Machine-learning estimates, not calculations

| Formula | Space group | Case | Method | Remark | Result |
|---|---|---|---|---|---|
| diamond | - | first-neighbour pair formed by Ge on the C sublattice and the Cl_i defect | ML-estimated HSE06 | - | equilibrium binding energy at the valence band's top 0.12 eV |
| polar orthorhombic HfO2 | Pca21 | extra, interstitial O atom beside a Mg_Hf substitution | estimated HSE06 | - | charge-conserving binding energy for Mg_Hf(-2) + O_i(0) → Mg_Hf–O_i(-2) 0.54 eV |
| diamond cubic Si | - | platinum atom occupying a silicon site paired with an extra, interstitial nickel atom | ML-estimated HSE06 | shallow levels aren't counted | transition level below conduction band (+1/0) 0.89 eV |
| SrTiO3 | I4/mcm | +1 state of F on interstitial sites, tetragonal | surrogate r2SCAN | - | energy barrier for diffusion (excluding formation) 1.7 eV |
| hafnon, HfSiO4 | - | Ti on Hf's site next to interstitial Ni | estimated HSE06 | - | reaction energy gain for Ti_Hf(-2) + Ni_i(0) → Ti_Hf–Ni_i(-2) 0.84 eV |
| SiC | F-43m | interstitially diffusing As carrying total charge +2, 3C | estimated HSE06 | - | long-range migration barrier 2.73 eV |
| zinc-blende BAs | - | Si on As's site next to Sr on B's site | ML-HSE06 | - | Fermi-level-dependent binding energy at the conduction band's bottom -0.62 eV |
| monoclinic ZrO2 | - | substitutional Cl on the O sublattice beside Ba substituting for Zr | estimated HSE06 | - | binding energy (positive if they attract) (between neutral defects) 4.01 eV |